Machine-learning estimates, not calculations

We ran ML-predicted HSE06 on the $\mathrm{Mo_{C}}$-$\mathrm{In_{C}}$ associate in 4H-SiC and found that its binding energy E$_{b}$ ($\mathrm{In_{C}}^{-1}$ + $\mathrm{Mo_{C}}^{+2}$ ⇌ ($\mathrm{In_{C}}$–$\mathrm{Mo_{C}}$)$^{+1}$, energy cost of separating the pair) is 1.21 eV. When the $\mathrm{V_{O}}$-$\mathrm{Ga_{In}}$ associate in cubic In$_{2}$O$_{3}$ is calculated with estimated HSE06, the binding energy E$_{b}$ (neutral defects, energy cost of separating the pair) is 0.41 eV. We ran estimated HSE06 on the $\mathrm{Ga_{i}}$-$\mathrm{Lu_{Ga}}$ associate in GaN and found that its binding energy E$_{b}$ ($\mathrm{Lu_{Ga}}^{0}$ + $\mathrm{Ga_{i}}^{+3}$ ⇌ ($\mathrm{Lu_{Ga}}$–$\mathrm{Ga_{i}}$)$^{+3}$, energy cost of separating the pair) is 1.01 eV. We ran ML-HSE06 on As on O's site next to a vacancy of O in MgO (space group Fm-3m) and found that its binding energy E$_{b}$ ($\mathrm{As_{O}}^{+1}$ + $\mathrm{V_{O}}^{+2}$ ⇌ ($\mathrm{As_{O}}$–$\mathrm{V_{O}}$)$^{+3}$, energy cost of separating the pair) is 0.34 eV. We ran ML-estimated HSE06 on the $\mathrm{C_{Se}}$-$\mathrm{Al_{Zn}}$ associate in ZnSe and found that its binding energy E$_{b}$ ($\mathrm{Al_{Zn}}^{+1}$ + $\mathrm{C_{Se}}^{-2}$ ⇌ ($\mathrm{Al_{Zn}}$–$\mathrm{C_{Se}}$)$^{-1}$, energy cost of separating the pair) is 1.32 eV. We ran estimated HSE06 on the $\mathrm{Si_{As}}$-$\mathrm{La_{Ga}}$ associate in GaAs and found that its binding energy E$_{b}$ (Fermi energy at the valence band edge, energy cost of separating the pair) is 0.17 eV. We ran ML-HSE06 on the $\mathrm{Ni_{i}}$-$\mathrm{P_{O}}$ associate in m-ZrO$_{2}$ and found that its binding energy E$_{b}$ ($\mathrm{P_{O}}^{+2}$ + $\mathrm{Ni_{i}}^{+1}$ ⇌ ($\mathrm{P_{O}}$–$\mathrm{Ni_{i}}$)$^{+3}$, energy cost of separating the pair) is 0.76 eV. When the $\mathrm{O_{i}}$-$\mathrm{Ge_{C}}$ associate in cubic diamond (C) is calculated with surrogate HSE06, the binding energy E$_{b}$ (neutral defects, energy cost of separating the pair) is 0.03 eV. When the $\mathrm{Zn_{Si}}$-$\mathrm{Nb_{Si}}$ associate in hafnon (HfSiO$_{4}$) is calculated with ML-estimated HSE06, the binding energy E$_{b}$ ($\mathrm{Nb_{Si}}^{0}$ + $\mathrm{Zn_{Si}}^{-2}$ ⇌ ($\mathrm{Nb_{Si}}$–$\mathrm{Zn_{Si}}$)$^{-2}$, energy cost of separating the pair) is 0.16 eV. When the $\mathrm{Na_{i}}$-$\mathrm{Ca_{Si}}$ associate in alpha-quartz SiO$_{2}$ is calculated with surrogate HSE06, the binding energy E$_{b}$ ($\mathrm{Ca_{Si}}^{0}$ + $\mathrm{Na_{i}}^{+1}$ ⇌ ($\mathrm{Ca_{Si}}$–$\mathrm{Na_{i}}$)$^{+1}$, energy cost of separating the pair) is 1.09 eV. We ran ML-HSE06 on the $\mathrm{V_{N}}$-$\mathrm{S_{N}}$ associate in sinoite (Si$_{2}$N$_{2}$O) and found that its binding energy E$_{b}$ (neutral defects, energy cost of separating the pair) is 3.44 eV. We ran ML-estimated HSE06 on the $\mathrm{Cr_{i}}$-$\mathrm{Mo_{Hf}}$ associate in polar orthorhombic HfO$_{2}$ (space group Pca2$_{1}$) and found that its binding energy E$_{b}$ ($\mathrm{Mo_{Hf}}^{-4}$ + $\mathrm{Cr_{i}}^{-2}$ ⇌ ($\mathrm{Mo_{Hf}}$–$\mathrm{Cr_{i}}$)$^{-6}$, energy cost of separating the pair) is 0.22 eV.